According to ML-r2SCAN, Ni2VTe2 in P63/mmc has a predicted electronic band gap of 0.00 eV. At the ML-r²SCAN+rVV10 level, the scandium manganese zinc antimonide Sc12MnZn7Sb16 in P3m1, #156 shows a plasma frequency of 1.40 eV. According to ML-r2SCAN, Y2Mg3Ni2 in Cmmm has a bulk modulus K of 54 GPa. According to ML-r²SCAN with HSE06 band edges, Si_{P} in ruthenium diphosphide (RuP2) in Pnnm, #58 (at the defect's most favorable μ limit) (remark: further charges may be stable) has a formation energy for EF in the middle of the band gap of 0.97 eV. At the ML-r2SCAN level, Sr2Cu5Ag4 intermetallic in Fmmm, #69 shows a plasma frequency of 4.69 eV. At the ML-r2SCAN level, Ba4Te3O10 in P21/c, #14 shows a shear modulus G of 21.7 GPa. At the ML-HSE06 level, the (10-1) surface plane of AgMoO6P in P21/c, #14 (from the bulk band edges) shows an ionization potential (IP) of 8.08 eV. According to ML-r²SCAN+rVV10, glassy 52.6SiO2·17B2O3·17.5HfO2·12.9CaO (remark: a learned potential made the glass) has a tensile modulus of 62 GPa. At the ML model of the study of a defect (r²SCAN+rVV10, against HSE06's band edges) level, H_{i} in mercury(II) sulfide (HgS) in Cmcm, #63 (remark: further charges may be stable) shows a defect formation energy at mid-gap under the most favorable growth conditions of 0.81 eV. At the ML-r2SCAN level, a GdSi2 contact to InAlP2(001) shows an interfacial energy σ of -0.53 J m⁻². At the ML-r2SCAN level, the Ga–Ti exchange defect in LiTi5Ga6 intermetallic in Immm, #71 (charge: 0) shows an E_f (close antisite pair) of 1.22 eV. According to ML-r2SCAN, Na2GdWO4(PO4) in Ibca has an electron effective mass m* of 9.0 m_e. At the ML-r²SCAN+rVV10 level, W6TeBr3Cl7 in R32, #155 shows a bulk modulus K of 16.5 GPa. At the ML-r²SCAN+rVV10 level, LaCaN in C2/m shows a bulk modulus K of 37.8 GPa. According to ML-r²SCAN+rVV10, PtSbPS4 in P21/m, #11 has an effective mass of holes of 0.93 m_e. At the ML-r²SCAN+rVV10 level, glassy Ge60Si3Sb9Se28 (remark: a learned potential made the glass) shows a density of 5.02 g/cc. At the ML-r2SCAN level, IrMo on amorphous ZrO2 (remark: a learned potential made the glass) shows a W_sep (unrelaxed) of 2.97 J m⁻². At the ML-r²SCAN+rVV10 with HSE06 band edges level, the cubic PdCu3(110)/cubic BaSnO3(110) contact (remark: this method failed a lab check) shows an electron injection barrier of -0.21 eV. According to ML-r2SCAN, the (201) surface of AuScAs2O7 in C2 has a specific surface energy of 0.67 J m⁻². According to ML-r2SCAN, BaVO6Sb in P1, #1 has an electronic contribution to the dielectric constant of 3.85. According to ML-r²SCAN+rVV10, AlPO4(10−12) with a Li(110) overlayer (remark: this method failed a lab check) has a reversible work per unit area to separate the interface into two free surfaces of 0.96 J m⁻². According to ML-r²SCAN, quasi-harmonic to first order, the gallium zirconium oxide Ga2ZrO5 in Pnma, #62 has a r²SCAN orientation-averaged coefficient of linear thermal expansion at 300 K of 6.9 10⁻⁶/K. At the ML-r²SCAN+D4 level, CuCe3GeS7 in P63, #173 shows a predicted electronic band gap of 0.73 eV. According to ML-HSE06, amorphous Y59Sb41 oxynitride with 30% N (remark: a learned potential made the glass) has a predicted band gap including tail states of 3.12 eV.